Surrogate-model predictions (not calculations).

Task: estimate the ML-r2SCAN+rVV10 result for B22H24CuS4O4 in P-1.
Answer: B0 13 GPa

Task: estimate the ML-r2SCAN+U+rVV10 result for Sr₂SnO₂Br in Cmcm.
Answer: B0 42 GPa

Q: What does ML-r²SCAN give for UNiPd in Imma?
A: The B0 is 139 GPa.

Task: estimate the ML-r²SCAN result for PbTi2SnO6 in R3m.
Answer: B0 86 GPa

Task: estimate the ML-r2SCAN+rVV10 result for ZnZr₆C₄ in Cmcm.
Answer: B0 173 GPa

Task: estimate the ML-r²SCAN result for Hf₂N in P-31m.
Answer: B0 199 GPa

Q: What does ML-r²SCAN give for Li₄Y₄Zr₄Cd₂N in R-3m?
A: The B0 is 57 GPa.

Q: What does ML-GGA-PBEsol give for YMgCo₂Pt₂ in Imm2?
A: The B0 is 150 GPa.

Task: estimate the ML-r²SCAN result for BaSiSb3 in P6/mmm.
Answer: B0 39 GPa

Task: estimate the ML-r²SCAN result for CaNb₇O₉ in P4/mmm.
Answer: B0 224 GPa

Task: estimate the ML-r²SCAN result for Pt₄AgZn₅ in P4/mmm.
Answer: B0 173 GPa

Q: What does ML-r²SCAN give for CaMg₄Sc₃Pd₈ in Fmmm?
A: The B0 is 97 GPa.

Q: What does ML-r²SCAN give for CoFe₃S₄ in Imm2?
A: The B0 is 47 GPa.

Task: estimate the ML-r²SCAN result for NiSn₃As₃Au₂ in Amm2.
Answer: B0 85 GPa

Q: What does ML-r2SCAN+U give for MgV₃O(PO₄)₃ in P2₁?
A: The B0 is 102 GPa.

Q: What does ML-r²SCAN give for TaNb₃B₂C₂ in F222?
A: The B0 is 282 GPa.